Estimates, from a fitted model

# ML-estimated fundamental band gap [eV]; ML-estimated Knoop hardness [gigapascals]; ML-estimated modulus of rigidity [GPa]; ML-estimated thermal conductivity λ [W/(m K)]; ML-estimated average atomic volume [Å^3]
S3Se4Yb4 = 1.3 2.19 26.6 1.60 23
As2EuNa2S6 = 1.7 1.15 13.0 1.02 24
Ca5Br4O15 = 5.2 3.14 25.7 1.90 15.0
FeI2.55Cl0.45O9 (#173) = 2.3 2.60 19.4 1.55 15.0
Co4FeO5 = 2.7 5.6 63 6.2 9.9
Na3TaTe1.8Se2.2 = 2.0 1.08 6.8 0.73 30
Na3.97K0.03HgP2 = 1.5 1.91 13.1 1.74 27
Cs3CaAlTa4O14 = 4.0 8.1 59 1.15 14.8